Estimated by a model fitted to DFT

Within estimated r2SCAN+rVV10, Pnma Co2Si(001) on I-42d CuBSe2(110) (remark: this method failed a lab check: work of separation) is found to have a work of interfacial separation of 1.95 J m⁻².